Predictions of a model fitted to DFT for possibly hypothetical materials (not calculations).

We ran ML-r²SCAN+rVV10 on Pt$_2$HgS$_3$ (R$\bar{3}$m, rhombohedral) and found that its G-modulus is 19.7 GPa.

We ran ML-HSE06 + SOC on the Zn$_{0.9375}$Cd$_{0.0625}$Se$_{0.625}$Te$_{0.375}$–In$_{0.1875}$Al$_{0.8125}$As$_{0.9375}$Sb$_{0.0625}$ heterointerface, coherently strained to (001)-oriented GaP (remark: this method failed a lab check) and found that its conduction band offset ΔE$_c$ (positive if lower in Zn$_{0.9375}$Cd$_{0.0625}$Se$_{0.625}$Te$_{0.375}$) is -0.30 eV.